Compound & Symmetry & Functional & Unscreened plasma energy of free electrons [eV] \\
\hline
BaAgIn2 & Pm-3m & ML-r2SCAN & 5.3 \\